Output of a DFT surrogate for materials that may not exist (not first-principles results):

Calculations on Pmn21 AgCd2GaS4(100) on Fd-3m ZnRh2O4(100) with ML-r2SCAN+rVV10 with HSE06 band edges yield a valence offset (film less substrate) of -0.1 eV. Calculations on cubic ZnSe (110) grown on cubic InP (100) with ML-r2SCAN+rVV10 with HSE06 band edges yield a valence offset (film less substrate) of -0.4 eV. Calculations on cubic CaO (100) grown on hexagonal GaS (0001) with ML-r2SCAN+rVV10 with HSE06 band edges yield a valence offset (film less substrate) of 0.7 eV. With ML-r2SCAN+rVV10 with HSE06 band edges, we obtain for R-3m NaN3(01-12) on Fm-3m Li2Se(110) a valence offset (film less substrate) of -1.6 eV. With ML-r2SCAN+rVV10 with HSE06 band edges, we obtain for F-43m CdS(110) on Fm-3m CaF2(111) a valence offset (film less substrate) of 3.7 eV. With ML-r2SCAN+rVV10 with HSE06 band edges, we obtain for β-Zr2N2S (0001) grown on tetragonal SnO2 (100) a valence offset (film less substrate) of 2.5 eV. With ML-r2SCAN+rVV10 with HSE06 band edges, we obtain for monoclinic ZnV2O6 (001) grown on orthorhombic Ba2ZnSb2 (010) a valence offset (film less substrate) of -3.2 eV. With ML-r2SCAN+rVV10 with HSE06 band edges, we obtain for orthorhombic GaO2H (100) grown on orthorhombic Y3GaO6 (110) a valence offset (film less substrate) of -1.3 eV. With ML-r2SCAN+rVV10 with HSE06 band edges, we obtain for trigonal SiO2 (10-11) grown on tetragonal Zn3P2 (100), coincidence cell 2 a valence offset (film less substrate) of -4.2 eV. With ML-r2SCAN+rVV10 with HSE06 band edges, we obtain for rhombohedral CdCl2 (0001) grown on orthorhombic InPO4 (010) a valence offset (film less substrate) of 1.0 eV. Calculations on rhombohedral CdCl2 (0001) grown on orthorhombic YCuS2 (100) with ML-r2SCAN+rVV10 with HSE06 band edges yield a valence offset (film less substrate) of -2.9 eV. With ML-r2SCAN+rVV10 with HSE06 band edges, we obtain for P21/c Pb2O3(10-1) on P63/mmc MoTe2(0001) a valence offset (film less substrate) of -1.1 eV.